- tetragonal AlInP2 (001) [zincblende (100)] on a monoclinic ScNbO4 (010) substrate: ML-r2SCAN+rVV10 with HSE06 band edges valence offset (film less substrate) 3.36 eV